Estimated by a model fitted to DFT

Compound & Symmetry & System & Theory & Remark & Result \\
\hline
c-Si & - & Crᵢ-Crᵢ associate & ML-estimated hybrid DFT (HSE06) & shallow levels aren't counted & ε(2+/1+) − Ev 0.51 eV \\
α-quartz SiO₂ & - & P_Si-Liᵢ associate & ML-hybrid DFT (HSE06) & shallow levels aren't counted & ε(2+/0) − Ev 4.31 eV \\
4H-SiC & - & Mg_Si-Coᵢ associate & ML-hybrid DFT (HSE06) & shallow levels aren't counted & ε(2+/1+) − Ev 0.1 eV \\
zinc-blende GaP & F-43m & Ga_P-Zr_Ga associate & surrogate hybrid DFT (HSE06) & shallow levels aren't counted & ε(0/1−) − Ev 0.89 eV \\
cubic Sc₂O₃ & - & Ag_Sc-Y_Sc associate & estimated hybrid DFT (HSE06) & shallow levels aren't counted & ε(2+/1+) − Ev 0.16 eV \\
monoclinic ZrO2 & P21/c & W on Zr's site next to interstitial H & ML-predicted hybrid DFT (HSE06) & shallow levels aren't counted & ε(3+/2+) − Ev 2.82 eV \\
α-Al₂O₃ & - & N_O-Se_O associate & ML-predicted hybrid DFT (HSE06) & shallow levels aren't counted & ε(0/1−) − Ev 3.34 eV \\
bixbyite In₂O₃ & Ia-3 & Ca_In-Ga_In associate & estimated hybrid DFT (HSE06) & shallow levels aren't counted & ε(0/1−) − Ev 0.9 eV \\
α-BeO & - & P_O-V_Be associate & ML-predicted hybrid DFT (HSE06) & shallow levels aren't counted & ε(2−/3−) − Ev 5.35 eV \\
cubic BAs & F-43m & Mnᵢ-Niᵢ associate & ML-estimated hybrid DFT (HSE06) & shallow levels aren't counted & ε(1+/0) − Ev 1.21 eV \\
beta-Ga2O3 & C2/m & interstitial Cr next to interstitial Ni & ML-predicted hybrid DFT (HSE06) & shallow levels aren't counted & ε(1+/0) − Ev 3.69 eV \\
α-CaF₂ & - & Ca_F-Zr_Ca associate & ML-estimated hybrid DFT (HSE06) & shallow levels aren't counted & ε(3+/1+) − Ev 5.08 eV \\
cubic Y2O3 & Ia-3 & S on O's site next to Ta on Y's site & ML-estimated hybrid DFT (HSE06) & shallow levels aren't counted & ε(1−/2−) − Ev 5.46 eV \\
baddeleyite-type HfO₂ & - & As_O-Hᵢ associate & estimated hybrid DFT (HSE06) & shallow levels aren't counted & ε(6+/4+) − Ev 1.43 eV \\
β-Si₃N₄ & - & I_N-Cᵢ associate & ML-estimated hybrid DFT (HSE06) & shallow levels aren't counted & ε(3+/2+) − Ev 0.36 eV \\
ZB GaAs & - & Ca_Ga-Li_Ga associate & surrogate hybrid DFT (HSE06) & shallow levels aren't counted & ε(2−/3−) − Ev 0.8 eV \\
2H-WSe₂ & - & Ni_W-Ti_W associate & estimated hybrid DFT (HSE06) & shallow levels aren't counted & ε(0/1−) − Ev 0.19 eV \\
HfZrO4 & Pc & Hf on Zr's site next to La on Hf's site, an ordered alloy & ML-predicted hybrid DFT (HSE06) & shallow levels aren't counted & ε(0/1−) − Ev 0.73 eV \\
HfSiO4 & I41/amd & vacancy of Si next to a vacancy of Si & surrogate hybrid DFT (HSE06) & shallow levels aren't counted & ε(2+/0) − Ev 0.3 eV \\
wurtzite AlN & - & Y_Al-Liᵢ associate & estimated hybrid DFT (HSE06) & shallow levels aren't counted & ε(1+/1−) − Ev 5.24 eV \\
zinc-blende AlAs & F-43m & Sn_Al-Fᵢ associate & ML-predicted hybrid DFT (HSE06) & shallow levels aren't counted & ε(2+/0) − Ev 0.12 eV \\
2H-WS₂ & - & Ca_W-Nᵢ associate & ML-estimated hybrid DFT (HSE06) & shallow levels aren't counted & ε(0/1−) − Ev 0.35 eV \\
diamond-cubic Ge & Fd-3m & Te_Ge-V_Ge associate & ML-hybrid DFT (HSE06) & shallow levels aren't counted & ε(0/1−) − Ev 0.23 eV \\
hexagonal GaN & - & Ca_Ga-Sc_Ga associate & surrogate hybrid DFT (HSE06) & shallow levels aren't counted & ε(0/1−) − Ev 0.52 eV \\